Estimates, from a fitted model

Columns: ML-estimated volume per atom [Å³]; ML-estimated formation enthalpy [eV per atom]; ML-estimated thermal conductivity k [W/(cm K)]
ErIn2Au | 22.1 -0.58 0.243
Rh2As | 14.65 -0.47 0.423
Rb4SiSe4 | 35.1 -1.3 0.0060
KEuP0.99Ge0.01S4 | 25.9 -1.4 0.0127
Tb2Pd2Sc | 22.6 -0.78 0.089
Ba7Br2F12 | 20.4 -4.0 0.0206
Ga5HgH3Br2NCl2 | 21.2 -0.62 0.0097
Rb2NdO3 | 20.4 -2.4 0.0165
K0.3Na0.7F | 14.37 -3.0 0.062
Ag0.56Na0.14CoO2 | 10.90 -1.0 0.0427
PtCuCl (Pca21) | 17.87 -0.45 0.0177
Y2CuB6 | 10.70 -0.61 0.337
KH4C4N2ClO3 | 12.31 -0.68 0.0176
Co8H10CaO4 | 7.73 -0.63 0.094
K0.04Na0.96Sb2H5O8 | 9.88 -1.4 0.0203
Rb2Te0.96Re0.04I6 | 43.1 -0.8 0.00471
Gd3Si3Au7 | 19.07 -0.68 0.143
H7C6S3Br | 13.31 0.04 0.0212
CdZn1.94Yb0.06Se3 (Cc) | 24.5 -0.8 0.0282
RbMnTcO6 | 15.87 -1.7 0.0155
Lu4O26Se3Si7Sm6 | 13.75 -3.4 0.0220
Ni(HS)2 | 13.14 -0.33 0.0501
AgCrPt2 | 14.98 -0.18 0.407
Ba3YSe4I | 33.2 -2.2 0.0084
YLa2ON9H6S (P-1) | 11.73 -0.74 0.0156
LiZnC6Br3N6 | 19.82 0.08 0.0213
Sc3NdSiS8 | 20.5 -1.9 0.0128
MnGeCl6 | 26.2 -1.2 0.0128
VGe2GaO8 (Pm) | 13.48 -2.1 0.0406
Nb3Rh0.96Ni0.04 (Pm-3n) | 16.77 -0.29 0.196
ZrCdPd5 | 15.99 -0.62 0.371
La8Ta7S22 | 21.1 -1.9 0.0135